We used a machine-learned model to estimate what the named method would give for every value below; these are not calculations or measurements. Some random noise has been added.

The surrogate HSE06 result for the defect-pair binding energy of the Fe-on-Mo substitution directly beside substitutional Bi on the Se site in monolayer MoSe2 (remark: all defects neutral) is 1.2 eV.
As for one Ba atom in place of a host Ga atom in the first coordination shell of substitutional Si on the Ga site in Ga2O3, the association energy (energy released on pairing, with all species neutral) with surrogate HSE06 comes out at about 3.4 eV.
The pair binding energy (neutral charge states, negative if unbound) that surrogate HSE06 assigns to a single Cr interstitial in the first coordination shell of the Sb_In substitutional defect in In0.5Ga0.5As, with In and Ga in alternate (001) planes (the real alloy is mostly random) is 0.69 eV.
The entry for C containing substitutional Sc and the Fe-on-C substitution as nearest neighbours (remark: all defects neutral) records the surrogate HSE06 binding energy as 2.3 eV.
Question: For the As_O substitutional defect in the first coordination shell of Bi substituting for Zr in ZrO2 (remark: all defects neutral), what is the binding energy in surrogate HSE06? Answer: 4.3 eV.
Surrogate HSE06 predicts the pair binding energy (energy of the isolated neutral defects minus that of the neutral pair) for a single Re atom replacing C and interstitial Al on neighbouring sites in diamond to be 4.1 eV.
Within surrogate HSE06, the neutral binding energy (referenced to the two isolated neutral defects, positive if pairing is favoured) for the nearest-neighbour pair of W at an interstitial site and interstitial Zr in BAs comes to 1.7 eV.
System: Au occupying one Cd site adjacent to an interstitial Co atom in CdTe (F-43m); functional: surrogate HSE06; defect binding energy (pair and separate parts all uncharged, positive means bound): 1.8 eV.
In this work, the complex binding energy (sum of the two neutral formation energies minus that of the neutral pair) for an interstitial Zr atom adjacent to an interstitial Ni atom in CeO2 at the surrogate HSE06 level is about 0.5 eV.
The short answer is that the surrogate HSE06 pair binding energy (neutral charge states, negative if unbound) for an interstitial Nb atom immediately neighbouring an interstitial Ti atom in GaN (P63mc) is 2.4 eV.
Note that the surrogate HSE06 defect-pair binding energy (all species neutral, positive for attraction) for the first-neighbour pair formed by La at a site normally held by C and the Na_C substitutional defect in C is about 5.80 eV.
Modelling the 1NN complex of an interstitial Ti atom with Cr at an interstitial site in quartz-type GeO2 with surrogate HSE06, one finds that the association energy (energy released on pairing, with all species neutral) is -0.42 eV.
Based on surrogate HSE06, the pair binding energy (energy of the isolated neutral defects minus that of the neutral pair) for a pair of adjacent defects in θ-Al2O3 comprising a single Br atom replacing O and one Hf atom in place of a host Al atom is estimated at about 0.0 eV.
What does surrogate HSE06 give for the pair binding energy of the Au-on-Hf substitution as a nearest neighbour of the N_O substitutional defect in HfZrO4 (Pc) (remark: all defects neutral)? 1.1 eV.
In this work, the defect-defect binding energy for interstitial Mn adjacent to the Zr_i defect in zircon, ZrSiO4 (remark: all defects neutral) at the surrogate HSE06 level is 0.3 eV.
Surrogate HSE06 puts the binding energy (drop in energy from two distant neutral defects to one neutral pair) for bixbyite Sc2O3 with Ru at a site normally held by Sc sitting right next to an extra Li atom between lattice sites at about 0.8 eV.
